Learned estimates of DFT results for materials that may not exist (not calculations):

When a film of NbAs (001) (I4_1md) on MoP (10-11) (P-6m2) is calculated with ML-r2SCAN+rVV10, the contact potential is -0.28 eV.
We ran ML-r2SCAN+rVV10 on P6/mmm TaB2(10-12) on P-6m2 WN(10-10) and found that its contact potential is -0.99 eV.
When Im-3m Nb(110) on P4/mmm MnIr(112) is calculated with ML-r2SCAN+rVV10, the contact potential is 0.27 eV.
When a film of Ru4Si3 (001) (Pnma) on NbO (100) (Pm-3m), fit 2 is calculated with ML-r2SCAN+rVV10, the contact potential is 1.31 eV.
When a film of PtSe2 (0001) (P-3m1) on YbIn (110) (Pm-3m) is calculated with ML-r2SCAN+rVV10, the contact potential is 1.43 eV.
We ran ML-r2SCAN+rVV10 on a film of Na (110) (Im-3m) on La (0001) (P6_3/mmc) and found that its contact potential is -0.46 eV.
We ran ML-r2SCAN+rVV10 on a film of Ru2Si (001) (Pnma) on YSi2 (11-20) (P6/mmm) and found that its contact potential is 0.87 eV.
We ran ML-r2SCAN+rVV10 on P4/mbm Hf3Ge2(100) on P63/mmc ScTe(10-10) and found that its contact potential is -0.20 eV.